At the ML-r²SCAN level, Cu10Mg5As6O30 (R-3) shows an estimated change in the smallest direct energy gap per unit volumetric strain of -0.2 eV. At the ML-r2SCAN+rVV10 level, C7H10O4S2 (Cc) shows an estimated change in the smallest direct energy gap per unit volumetric strain of 0.8 eV.